Estimates for ideal, clean interfaces

Nb5Te4 (110) (I4/m)/GeO2 (10-10) (P3_121) stack / estimated r2SCAN+rVV10 (remark: this method failed a lab check: work of separation) / work of separation: 1.5 J/m^2